the tetragonal ZnF2(110)/rhombohedral MgAl2Se4(0001) interface was studied in ML-r2SCAN+rVV10 with HSE06 band edges, where its valence band discontinuity ΔEv (positive if higher in ZnF2) equals -4.9 eV.
the hexagonal CaAgP(10-10)/cubic GaP(110) interface, coincidence cell 2 was studied in ML-r2SCAN+rVV10 with HSE06 band edges, where its valence band discontinuity ΔEv (positive if higher in CaAgP) equals 1.2 eV.
Within ML-r2SCAN+rVV10 with HSE06 band edges, the orthorhombic SrCO3(100)/anosovite-type Ta3N5(001) interface is found to have a valence band discontinuity ΔEv (positive if higher in SrCO3) of -2.3 eV.
Fm-3m LiCl(100) on P63mc CdSe(11-20) was studied in ML-r2SCAN+rVV10 with HSE06 band edges, where its valence band discontinuity ΔEv (positive if higher in LiCl) equals -2.0 eV.
the P-AuBr(001)/cubic InP(110) interface was studied in ML-r2SCAN+rVV10 with HSE06 band edges, where its valence band discontinuity ΔEv (positive if higher in AuBr) equals -0.4 eV.
the orthorhombic MoO3(100)/anosovite-type Ta3N5(110) interface was studied in ML-r2SCAN+rVV10 with HSE06 band edges, where its valence band discontinuity ΔEv (positive if higher in MoO3) equals -2.4 eV.
Within ML-r2SCAN+rVV10 with HSE06 band edges, the tetragonal ThOTe(001)/cubic InP(110) interface is found to have a valence band discontinuity ΔEv (positive if higher in ThOTe) of 0.0 eV.
the orthorhombic SrH2(100)/tetragonal AgAlSe2(101) interface was studied in ML-r2SCAN+rVV10 with HSE06 band edges, where its valence band discontinuity ΔEv (positive if higher in SrH2) equals -0.6 eV.
the hexagonal BN(0001)/marcasite-type OsSb2(101) interface was studied in ML-r2SCAN+rVV10 with HSE06 band edges, where its valence band discontinuity ΔEv (positive if higher in BN) equals -2.2 eV.
Fm-3m LiCl(100) on P43212 SiO2(001) was studied in ML-r2SCAN+rVV10 with HSE06 band edges, where its valence band discontinuity ΔEv (positive if higher in LiCl) equals 1.2 eV.
the α-BaCu2Se2(001)/rhombohedral RbLuSe2(11-20) interface was studied in ML-r2SCAN+rVV10 with HSE06 band edges, where its valence band discontinuity ΔEv (positive if higher in BaCu2Se2) equals 0.8 eV.
the rhombohedral MoS2(0001)/cubic CuBr(110) interface was studied in ML-r2SCAN+rVV10 with HSE06 band edges, where its valence band discontinuity ΔEv (positive if higher in MoS2) equals 0.0 eV.